formula & symmetry & theory & birefringence \\
\hline
BaCu$_2$O$_4$ & I4$_1$/a, tetragonal & ML-HSE & 0.63 \\
Ca2LaGa3HfSi2O14 & C2 & ML-HSE06, of the electrons alone, at long wavelengths & 0.03 \\
Mg$_3$Be$_3$Se$_4$Br$_4$ & I2$_1$3, cubic & ML-HSE & 0.00 \\
PbGd$_2$S$_4$ & Cccm, orthorhombic & ML-HSE & 0.07 \\
GaTiTaO$_6$ & P4$_2$nm, tetragonal & ML-HSE & 0.13 \\
Li$_6$Ti$_3$ZnTe$_6$Os$_2$O$_9$ & P1, triclinic & ML-r²SCAN & 1.12 \\
Ba$_2$AuVO$_6$ & P2$_1$/c, monoclinic & ML-r²SCAN & 0.31 \\
barium aluminum niobate & P2$_1$/c, monoclinic & ML-r²SCAN & 0.01 \\
RbGa$_3$P$_6$O$_{20}$ & C2/c, monoclinic & ML-r²SCAN & 0.02 \\
NiSi(BO$_3$)$_2$ & R$\bar{3}$, rhombohedral & ML-HSE & 0.09 \\
ZrPbS$_3$ & P$\bar{1}$, triclinic & ML-HSE & 0.34 \\
BaC2 & I4/mmm & ML-HSE & 0.13 \\
Pd3TiNb4O12N4 & Cm & ML-HSE06, of the electrons alone, at long wavelengths & 0.30 \\
double perovskite Sm$_2$MgIrO$_6$ & - & ML-HSE & 0.13 \\
ThS$_3$ & P2$_1$/m, monoclinic & ML-r2SCAN and r2SCAN+rVV10 & 0.38 \\
CeThN$_2$Te & I4mm, tetragonal & ML-r²SCAN & 0.23 \\
ThSnO4 & Imm2 & ML-r2SCAN, of the electrons alone, at long wavelengths & 0.06 \\
GaSiAg$_3$Se$_3$O$_2$ & R$\bar{3}$, rhombohedral & ML-r²SCAN & 0.10 \\
Ga$_2$CBr$_2$ & P$\bar{3}$m1, trigonal & ML-r2SCAN and r2SCAN+rVV10 & 0.35 \\
tricalcium aluminate & P1, triclinic & ML-HSE06, of the electrons alone, at long wavelengths & 0.02 \\
Pb$_2$SiPoO$_6$ & C2/m, monoclinic & ML-HSE06, of the electrons alone, at long wavelengths & 0.10 \\
Li4Ga3Ge3O12I & P-43n & ML-HSE & 0.01 \\
Sr$_3$GeP$_2$S$_7$ & P$\bar{1}$, triclinic & ML-r2SCAN and r2SCAN+rVV10 & 0.12 \\
Co$_4$Bi$_4$W$_3$SO$_{24}$ & P$\bar{3}$1c, trigonal & ML-HSE & 0.08 \\